{"formula": "LaTiNbO6", "sg": "P312", "xc": "ML-r2SCAN", "effective hole mass [m0]": 2.23}
{"formula": "ScAl7Ga3Cu3CO16", "sg": "P6_3mc, no. 186", "xc": "ML-r2SCAN", "effective hole mass [m0]": 5.4}